Crystal & Space group & System & Method & Remark & Result \\
\hline
HoAlB4 & Cmmm & - & ML-r2SCAN & - & ρ(300 K) 11.1 μΩ-cm \\
Ca2Cu3Ga2 & C2/m & (31-1) surface & ML-RPBE & - & H adsorption energy (RPBE) -0.37 eV \\
Zn3Se2S & Pmma & at 300 K & ML-r2SCAN+rVV10 & - & lattice thermal conductivity κl in the absence of isotopic disorder 13.7 W/(m K) \\
LiGa (111) (Fd-3m)/AlN (0001)A (P63mc) Schottky contact, lattice match 2 & - & - & ML-r2SCAN+rVV10 with HSE06 band edges & this method failed a lab check & n-SBH 2.61 eV \\
K3Ca20In14 & Pm-3m & - & ML-r2SCAN & - & B0 28.2 GPa \\
BaUI6 & Cc & - & ML-r2SCAN & - & clamped-ion permittivity ε∞ computed with the r2SCAN functional 4.21 \\
Na2Ca5Ir4Pt4 & Cmmm & - & ML-r2SCAN & - & ρ(300 K) 23.3 μΩ-cm \\
barium nickelate (BaNiO3) & P63/mmc & substitutional K impurity at the Ba site, defect formation energy minimized over growth conditions & ML-r2SCAN with HSE06 band edges & further charges may be stable & formation energy (EF = Eg/2) 0.89 eV \\
Cr2O3 (0001) (R-3c)/B6As (10-11) (R-3m) & - & - & ML-r2SCAN+rVV10 & this method failed a lab check & W_sep 1.57 J m⁻² \\
ErAu–AlP (110) interface & - & - & ML-r2SCAN & - & specific interface energy γi 0.11 J m⁻² \\
RuAlO2(OH)2 & Pc & - & ML-HSE06 & - & estimated band gap Eg 2.21 eV \\
Ba5HfP4F2 & Amm2 & - & ML-r2SCAN & - & electronic part of the relative permittivity (εel) 6.27 \\
Ta4NiRuC & F-43m & - & ML-r2SCAN & - & ρ(300 K) 127 μΩ-cm \\
In & I4/mmm & dilute Co solute & ML-r2SCAN & - & heat of solution with respect to the pure elemental solute 1.48 eV \\
chromium tantalate (CrTaO4) & P2/c & (11-1) surface, from the bulk band edges & ML-HSE06 & - & ionization energy 7.76 eV \\
Th5BS4 & I4/m & - & ML-r2SCAN & - & B0 112 GPa \\